These calculated values have been blurred a little, so none is exact.

Approximate DFT-r2SCAN predicts the top of the highest hop in which the guest moves for diffusion of phosphorus-site arsenic via phosphorus vacancies in zinc-blende InP (singly positive) to be 2.4 eV.
[approximate DFT-HSE06] The top of the highest hop in which the guest moves for diffusion of carbon-site oxygen via carbon vacancies in diamond-cubic C (singly negative, unpaired electrons: 3) (remark: The lowest form's or the saddle's largest moves, in the smaller cell and then in HSE06, add up to over 0.8 Å, so HSE06's value is less sure; If the spin changes on the way, to 1 unpaired electrons, the barrier in r2SCAN could be as low as 4.81 eV; If the spin changes on the way, to 1 unpaired electrons, the barrier in HSE06 could be as low as 5.16 eV) is about 5.6 eV.
The short answer is that the approximate DFT-r2SCAN top of the highest hop in which the guest moves for diffusion of germanium-site phosphorus via germanium vacancies in diamond-cubic Ge (doubly negative, unpaired electrons: 1) (remark: At the lowest form or the saddle a carrier is only weakly bound, and spreads over much of the supercell) is about 1.2 eV.
The predicted top of the highest hop in which the guest moves for diffusion of indium-site tin via indium vacancies in bixbyite In₂O₃ (doubly negative), using approximate DFT-HSE06, is 2.97 eV.
When Si migration by the vacancy mechanism in ZnTe (F-43m, zinc-blende, on Zn's site, paired with a vacancy of Zn, charge 0) is treated with approximate DFT-r2SCAN, the top of the highest hop in which the guest moves is 2.3 eV.
Result for diffusion of niobium-site indium via niobium vacancies in bcc Nb, approximate DFT-r2SCAN level, top of the highest hop in which the guest moves: about 0.54 eV.
The approximate DFT-r2SCAN number for the top of the highest hop in which the guest moves of diffusion of oxygen-site chlorine via oxygen vacancies in bixbyite Y₂O₃ (triply positive) is about 2.46 eV.
In approximate DFT-r2SCAN, the top of the highest hop in which the guest moves associated with diffusion of tantalum-site nickel via tantalum vacancies in WC-type TaN is about 1.45 eV.
For diffusion of oxygen-site chlorine via oxygen vacancies in zircon-type ZrSiO₄ (triply positive), approximate DFT-r2SCAN gives the top of the highest hop in which the guest moves as about 3.07 eV.
Within the approximate DFT-r2SCAN approximation, the top of the highest hop in which the guest moves for P migration by the vacancy mechanism in Si3N4 (P63/m, β-phase, on N's site, paired with a vacancy of N, charge +1) (remark: At the highest saddle the closed shell isn't the lowest electronic state) takes the value about 2.61 eV.
Density functional theory with approximate DFT-r2SCAN puts the top of the highest hop in which the guest moves for diffusion of gallium-site scandium via gallium vacancies in zinc-blende GaSb (triply negative) at 1.2 eV.
The approximate DFT-HSE06 prediction for the top of the highest hop in which the guest moves of Zr migration by the vacancy mechanism in HfO2 (Pca21, polar orthorhombic, on Hf's site, paired with a vacancy of Hf, charge -4) (remark: The r2SCAN search in 96 sites also met a path whose top is at only about 2.3 eV) is 3.1 eV.
